A fitted model's guesses for possibly hypothetical materials (not simulated directly).

[ML-r2SCAN+rVV10] MgSn4Te5 in Pn-3m, Mg and Te on each other's sites, charge: 0: E_f (close antisite pair) = 2.55 eV
[ML-HSE06 + SOC] In0.5Ga0.5P/Al0.5Ga0.5As0.6875P0.3125, strained to GaP (001) (remark: this method failed a lab check): hole barrier from In0.5Ga0.5P into Al0.5Ga0.5As0.6875P0.3125 = -0.04 eV
[ML-r2SCAN+rVV10] Rb2ZnSbH(010) in P21/m, monoclinic: surface energy γ = 0.33 J m⁻²
[ML-HSE06 hybrid DFT] barium gallium niobium oxide (Ba2GaNbO6) in P1, triclinic, (-111) surface, from the bulk band edges: ionization potential = 7.03 eV
[ML-r2SCAN meta-GGA] triclinic CaSi2O5: clamped-ion dielectric permittivity ε(∞) = 3.04
[ML-r2SCAN meta-GGA] Ta3V5GaGe7As8 in R-3m, rhombohedral: bulk modulus B = 138 GPa
[ML-r2SCAN meta-GGA] GaN(0001)/CuSe2 interface: interface energy E_int = 1.14 J m⁻²
[ML-r2SCAN meta-GGA] GaN(10-10)/ZrIr3 interface: interface energy E_int = 1.60 J m⁻²